Machine-learning estimates, not calculations

According to surrogate r2SCAN+rVV10, P42/mnm TiO2(110) on R-3m Sr2NBr(0001) has an interface separation energy of 0.6 J m⁻². At the surrogate r2SCAN+rVV10 level, PtSn$_2$ (111) (Fm$\bar{3}$m) on ErMg (111) (Pm$\bar{3}$m) shows an interface separation energy of 2.57 J m⁻². According to surrogate r2SCAN+rVV10, a film of Cr (110) on rock salt-type BaO (001) (remark: this method failed a lab check: a work of adhesion's change between two substrates) has a work of interfacial separation per unit area of 1.03 J m⁻². At the surrogate r2SCAN+rVV10 level, Cu (111) (Fm$\bar{3}$m) on YZn (100) (Pm$\bar{3}$m) shows an interface separation energy of 2.97 J m⁻². At the surrogate r2SCAN+rVV10 level, MoSi$_2$ (110) (I4/mmm) on ZrSe$_2$ (0001) (P$\bar{3}$m1) (remark: this method failed a lab check: work of separation) shows an interface separation energy of 0.83 J m⁻². According to surrogate r2SCAN+rVV10, Cu$_3$Al (001) (Pmmn) on SrO (100) (Fm$\bar{3}$m) (remark: this method failed a lab check: work of separation) has an interface separation energy of 0.92 J m⁻². According to surrogate r2SCAN+rVV10, Pd$_3$Te$_2$ (010) (Cmcm) on Ir$_2$Si (100) (Pnma) has an interface separation energy of 3.1 J m⁻². According to surrogate r2SCAN+rVV10, Pm-3m YMg(110) on I4/mmm Gd2BiO2(103) has an interface separation energy of 1.98 J m⁻². At the surrogate r2SCAN+rVV10 level, VP (10$\bar{1}$0) (P6$_3$/mmc) on MoP (10$\bar{1}$0) (P$\bar{6}$m2) shows an interface separation energy of 2.93 J m⁻². According to surrogate r2SCAN+rVV10, LuMg (110) (Pm$\bar{3}$m) on HgIn (01$\bar{1}$2) (R$\bar{3}$m) has an interface separation energy of 2.07 J m⁻². At the surrogate r2SCAN+rVV10 level, In (001) (I4/mmm) on CdS (110) (F$\bar{4}$3m) (remark: this method failed a lab check: work of separation) shows an interface separation energy of 0.54 J m⁻². At the surrogate r2SCAN+rVV10 level, P63/mmc Zn(0001) on R-3c Ni3C(01-12) shows an interface separation energy of 3.77 J m⁻². At the surrogate r2SCAN+rVV10 level, PtSe$_2$ (0001) (P$\bar{3}$m1) on Tb (0001) (P6$_3$/mmc) shows an interface separation energy of 2.54 J m⁻². At the surrogate r2SCAN+rVV10 level, Pnma GdAlO3(100) on Pna21 ZnSiN2(010) shows an interface separation energy of 2.03 J m⁻². At the surrogate r2SCAN+rVV10 level, Nb (111) (Im$\bar{3}$m) on YIr$_2$ (111) (Fd$\bar{3}$m) shows an interface separation energy of 4.48 J m⁻². According to surrogate r2SCAN+rVV10, Fe$_3$Al (110) (Fm$\bar{3}$m) on MgV$_2$O$_6$ (001) (C2/m) (remark: this method failed a lab check: work of separation) has an interface separation energy of 1.93 J m⁻². According to surrogate r2SCAN+rVV10, PdHg (111) (P4/mmm) on InSe (0001) (P6$_3$/mmc) (remark: this method failed a lab check: work of separation) has an interface separation energy of 0.75 J m⁻². According to surrogate r2SCAN+rVV10, YbPd (111) (Pm$\bar{3}$m) on CaMg$_2$Bi$_2$ (0001) (P$\bar{3}$m1) (remark: this method failed a lab check: work of separation) has an interface separation energy of 2.38 J m⁻². According to surrogate r2SCAN+rVV10, a film of Sn (100) on andalusite-type Al$_2$SiO$_5$ (001) (remark: this method failed a lab check: a work of adhesion's change between two substrates) has a work of interfacial separation per unit area of 0.55 J m⁻². According to surrogate r2SCAN+rVV10, VB$_2$ (10$\bar{1}$2) (P6/mmm) on TaB (001) (Cmcm) has an interface separation energy of 4.68 J m⁻². At the surrogate r2SCAN+rVV10 level, ScPt (111) (Pm$\bar{3}$m) on Pa (110) (I4/mmm) shows an interface separation energy of 3.65 J m⁻². At the surrogate r2SCAN+rVV10 level, I4/mmm TiAl3(101) on P6/mmm CoSn(0001) shows an interface separation energy of 3.98 J m⁻². According to surrogate r2SCAN+rVV10, Pm-3m Pd3Sn(111) on I41/amd Sn(100) has an interface separation energy of 2.05 J m⁻². At the surrogate r2SCAN+rVV10 level, Ru (10$\bar{1}$1) (P6$_3$/mmc) on W$_5$Si$_3$ (101) (I4/mcm) shows an interface separation energy of 5.37 J m⁻².